Surrogate-model predictions

Si2N2O in Cmc21, Ga substituting for Si adjacent to Te at a site normally held by N
functional: ML-estimated HSE06
binding energy (positive if they attract) (Fermi level at mid-gap): 1.23 eV

SiGe, ordered as zinc blende (the real alloy is random), Sb_Si-F_i complex
functional: ML-predicted HSE06
binding energy for Sb_Si(+1) + F_i(+1) → Sb_Si–F_i(+2): -0.32 eV

zinc-blende ZnTe, +3 state of diffusing Ga interstitials
functional: ML-r2SCAN
migration barrier: 1.06 eV

ferroelectric orthorhombic HfO2, Al_Hf-Sr_Hf pair
functional: estimated HSE06
binding energy with the Fermi level at the conduction band's bottom: 0.11 eV

4H-SiC, complex of an Al_Si substitution and F on the Si site
functional: ML-HSE06
binding energy when E_F lies at the conduction band's bottom: 0.13 eV

θ-Al2O3 in C2/m, Mo_Al substitutional defect and Sc on the Al sublattice side by side
functional: ML-HSE06
binding energy of the +3 complex: 0.01 eV

diamond, interstitial Ni atom immediately neighbouring a single P atom replacing C
functional: ML-estimated HSE06
remark: shallow levels aren't counted
ε(0/-1) referenced to the valence band edge: 4.42 eV

alpha-quartz SiO2 in P3221, Hf on Si's site next to Si on O's site
functional: estimated HSE06
neutral binding energy: 0.33 eV

silicon, Cu atom at an interstitial site beside a Se_Si substitution
functional: ML-estimated HSE06
remark: shallow levels aren't counted
location of ε(+2/+1) above the valence band edge: 0.11 eV

wurtzite AlN, Hf atom occupying an Al site beside Fe at an Al site
functional: estimated HSE06
remark: shallow levels aren't counted
ε(-1/-2) above the valence band maximum: 5.57 eV

Ga2O3 in C2/m, La_Ga-V_Ga pair with charge -3, β-phase
functional: ML-predicted HSE06
energy barrier for diffusion (excluding formation): 2.32 eV

HfZrO4 in Pc, Li on Zr's site next to W on Hf's site, an ordered alloy
functional: ML-predicted HSE06
fixed-charge binding energy (q = -4): -0.24 eV

germanium, Cu on Ge moving with a neighbouring V_Ge with charge +1
functional: ML-r2SCAN
activation energy for migration: 0.76 eV

periclase (MgO), substitutional fluorine on the oxygen sublattice next to substitutional yttrium on the magnesium sublattice
functional: ML-predicted HSE06
remark: shallow levels aren't counted
distance of the +2/+1 level below the conduction band: 0.85 eV

beta-Si3N4, B on Si's site next to S on N's site
functional: ML-predicted HSE06
remark: shallow levels aren't counted
ε(+1/0) above the valence band maximum: 0.13 eV

wurtzite GaN, complex of the As-on-Ga substitution and Ca on the Ga sublattice at nearest-neighbour separation
functional: ML-HSE06
remark: shallow levels aren't counted
+1/-1 charge-state transition energy above the VBM: 2.94 eV

ZnO in P63mc, silicon hopping via vacancies, wurtzite, on Zn's site, paired with a vacancy of Zn, charge -2
functional: surrogate r2SCAN
rate-limiting migration barrier: 1.73 eV

zinc-blende InP, nearest-neighbour pair of O on the P sublattice and Zr occupying one In site
functional: ML-predicted HSE06
remark: shallow levels aren't counted
ε(+1/0) − E_V: 0.97 eV

cubic Sc2O3 in Ia-3, nearest-neighbor pair of a Cl atom at an interstitial site and a C_O substitution
functional: ML-HSE06
remark: shallow levels aren't counted
ε(0/-1) − E_V: 3.45 eV

CoSi2, Ni_Si + V_Si complex, fluorite-type
functional: estimated r2SCAN
hopping barrier for long-range diffusion: 1.75 eV

hexagonal La2O3 in P-3m1, Sn on La's site next to interstitial Fe
functional: ML-predicted HSE06
pair binding energy at total charge -3: 0.9 eV

zinc-blende GaAs, complex of In in place of one Ga atom and Zr in place of one Ga atom
functional: estimated HSE06
pair binding energy for a Fermi level at mid-gap: 0 eV

MoS2, H_i(+1), bulk 2H
functional: estimated HSE06
diffusion barrier: 0.56 eV

litharge-type SnO, La on Sn's site next to Y on Sn's site
functional: estimated HSE06
binding energy (positive if they attract) (La_Sn(-1) + Y_Sn(+1) → La_Sn–Y_Sn(0)): 0.3 eV

bromellite (BeO), complex of substitutional K on the Be sublattice and substitutional Zn on the Be sublattice
functional: ML-HSE06
binding energy at E_F = the valence band's top: -0.15 eV

monoclinic ZrO2 in P21/c, oxygen vacancy next to an extra, interstitial iron atom
functional: estimated HSE06
stabilization energy of the pair in v_O(+2) + Fe_i(+2) → v_O–Fe_i(+4): -0.21 eV

rutile SnO2, Sr substituting for Sn directly beside one Sr atom in place of a host Sn atom
functional: estimated HSE06
binding energy for E_F pinned at mid-gap: 0.51 eV

zircon-type HfSiO4, B_Si-K_i pair
functional: surrogate HSE06
E_B (neutral): 6.69 eV

CdTe in F-43m, Mo migration by the interstitial mechanism, zinc-blende, charge +1
functional: ML-r2SCAN
energy barrier for diffusion (excluding formation): 0.75 eV

h-BN in P63/mmc, Na interstitial beside interstitial Na
functional: ML-predicted HSE06
remark: shallow levels aren't counted
+2/0 level relative to the VBM: 3.57 eV

fluorite CaF2, W on Ca's site next to interstitial H
functional: surrogate HSE06
neutral-state association energy: 3.15 eV